Estimated by a model fitted to DFT

formula	symmetry	system	functional	result
β-Si3N4	-	C substitutional on N next to a Ca substitutional on Si (C_N–Ca_Si)	estimated HSE06	binding energy (positive if they attract) (C_N(0) + Ca_Si(-2) → C_N–Ca_Si(-2)) -0.13 eV
Si-I	-	substitutional Al impurity next to a K interstitial (Al_Si–K_i)	ML-HSE06	binding energy (positive if they attract) (Fermi level at the valence band's top) 0.58 eV
HfZrO4	Pc	Ga on O's site next to Lu on Zr's site, an ordered alloy	estimated HSE06	binding energy (positive if they attract) (Ga_O(+5) + Lu_Zr(-1) → Ga_O–Lu_Zr(+4)) 1.1 eV
4H-SiC	-	In substitutional on Si next to a Te substitutional on Si (In_Si–Te_Si)	estimated HSE06	binding energy (positive if they attract) (In_Si(-1) + Te_Si(0) → In_Si–Te_Si(-1)) 0.11 eV
alpha-GaN	-	O substitutional on N next to a Mn interstitial (O_N–Mn_i)	estimated HSE06	binding energy (positive if they attract) (Fermi level at the conduction band's bottom) 0.26 eV
w-AlN	-	nitrogen divacancy (v_N–v_N)	ML-HSE06	binding energy (positive if they attract) (v_N(-1) + v_N(-1) → v_N–v_N(-2)) 0.97 eV
m-HfO2	-	Lu substitutional on Hf next to interstitial O (Lu_Hf–O_i)	ML-estimated HSE06	binding energy (positive if they attract) (Lu_Hf(-1) + O_i(0) → Lu_Hf–O_i(-1)) 0.3 eV
tetragonal GeO2	-	N substitutional on O next to a Sr substitutional on Ge (N_O–Sr_Ge)	surrogate HSE06	binding energy (positive if they attract) (N_O(0) + Sr_Ge(-2) → N_O–Sr_Ge(-2)) -0.11 eV